non-crystalline TaCoB (atomic ratio Ta:Co:B = 66:14:20) was studied in ML-DFT-r2SCAN (remark: a learned potential made the glass), where its energy of formation ΔE$_{f}$ equals -0.10 eV/atom.